# Machine-learning estimates for possibly hypothetical materials (not first-principles results)

According to ML-DFT-r2SCAN, Ga2 Ge2 Mg1(101) (I-42d) has a vacuum work function of 4.08 eV. At the ML-DFT-r2SCAN level, Ca2 H2 O6 S1 (C2) shows a mh* of 6.4 m_0.